# Values estimated by a neural network for known or invented materials (not simulated directly)

[ML-r2SCAN+rVV10] Na2S2SeZr in C2/m, Zr–Se antisite pair, charge: 0: defect formation energy E_form of a closely spaced antisite pair = 6.74 eV
[ML-r2SCAN] CaGeLi in Pnma, Ca–Li antisite pair, charge: 0: defect formation energy E_form of a closely spaced antisite pair = 1.04 eV
[ML-r2SCAN] HfN2Sr in I4_1/amd, Sr–Hf antisite pair, charge: 0: defect formation energy E_form of a closely spaced antisite pair = 1.64 eV
[ML-r2SCAN] L12 AuNi3, Ni–Au antisite pair, charge: 0: defect formation energy E_form of a closely spaced antisite pair = 0.07 eV
[ML-r2SCAN] Fe5Sn in Cmmm, Fe–Sn antisite pair, charge: 0: defect formation energy E_form of a closely spaced antisite pair = 0.31 eV
[ML-r2SCAN] Gd2LuO2 in I4/mmm, Lu and Gd on each other's sites, charge: 0: defect formation energy E_form of a closely spaced antisite pair = 0.61 eV
[ML-r2SCAN] BaAl2O4 (barium aluminate) in Pnma, Ba–Al antisite pair, charge: 0: defect formation energy E_form of a closely spaced antisite pair = 5.83 eV
[ML-r2SCAN+rVV10] HgMg3Te4 in P-4m2, Mg and Hg on each other's sites, charge: 0: defect formation energy E_form of a closely spaced antisite pair = -0.04 eV
[ML-r2SCAN] O20YZr9 in P1, Y–Zr antisite pair, charge: 0: defect formation energy E_form of a closely spaced antisite pair = -0.12 eV
[ML-r2SCAN] GeO14Pa2Sn6Sr in P-1, Sr–Pa antisite pair, charge: 0: defect formation energy E_form of a closely spaced antisite pair = 2.02 eV
[ML-r2SCAN] CeHf7O16 in R3m, Hf–Ce antisite pair, charge: 0: defect formation energy E_form of a closely spaced antisite pair = -0.07 eV
[ML-r2SCAN] AgPd24Sc3Sn8 in Pm, Sn–Ag antisite pair, charge: 0: defect formation energy E_form of a closely spaced antisite pair = 0.27 eV
[ML-r2SCAN+rVV10] C22H40N4 in P-1, N–H antisite pair, charge: 0: defect formation energy E_form of a closely spaced antisite pair = 0.29 eV
[ML-r2SCAN] C3TiW2 in P6_3/mmc, Ti–W antisite pair, charge: 0: defect formation energy E_form of a closely spaced antisite pair = 0.36 eV
[ML-r2SCAN] SmNbO3F2 in R-3m, F and O on each other's sites, charge: 0: defect formation energy E_form of a closely spaced antisite pair = 1.12 eV
[ML-r2SCAN] ZnWO4 (zinc tungstate) in P2/c, W–Zn antisite pair, charge: 0: defect formation energy E_form of a closely spaced antisite pair = 3.58 eV